According to ML-r2SCAN with HSE06 band edges, a Cl-for-Se substitution in AuAg₃Se₂ (I4₁32, cubic) (remark: further charges may be stable) has a (0/+1) thermodynamic transition level above the valence band edge of 0.89 eV.

At the ML-r2SCAN+rVV10 with HSE06 band edges level, monolayer MoSe2 on HfN(100) (remark: this method failed a lab check) shows a Schottky barrier height for electrons of 0.45 eV.